Estimated by a model fitted to DFT

ML-estimated r2SCAN+rVV10 predicts that BaS(100) [Fm3̄m]/PbClF(001) [P4/nmm] has a work per unit area to separate the interface into two free surfaces of 0.3 J/m2. ML-estimated r2SCAN+rVV10 gives CuZn(110) on VN(001) (rock salt structure) (remark: this method has passed no lab check, and failed one on pairs that react) a reversible work per unit area to separate the interface into two free surfaces of 1.5 J/m2. ML-estimated r2SCAN+rVV10 predicts that CaTi₂O₄(010) [Cmcm]/SrCaSn(100) [Pnma] (remark: this method failed a lab check: work of separation) has a work per unit area to separate the interface into two free surfaces of 1.2 J/m2. ML-estimated r2SCAN+rVV10 gives P63/mmc Ru(10-10) on Pnnm Ti2Se(110) a work per unit area to separate the interface into two free surfaces of 4.7 J/m2. ML-estimated r2SCAN+rVV10 gives Imm2 Cu2GeTe3(010) on Fm-3m Li2Se(111) (remark: this method failed a lab check: work of separation) a work per unit area to separate the interface into two free surfaces of 0.3 J/m2. ML-estimated r2SCAN+rVV10 gives Ti₈Se₃(001) [C2/m]/Cu₂GeSe₃(010) [Cc] (remark: this method failed a lab check: work of separation) a work per unit area to separate the interface into two free surfaces of 2.4 J/m2. ML-estimated r2SCAN+rVV10 predicts that LaS(100) [Fm3̄m]/NbC(100) [Fm3̄m] has a work per unit area to separate the interface into two free surfaces of 1.3 J/m2. ML-estimated r2SCAN+rVV10 predicts that MoO₂(100) [P4₂/mnm]/TiSi(210) [Pnma] has a work per unit area to separate the interface into two free surfaces of 1.9 J/m2.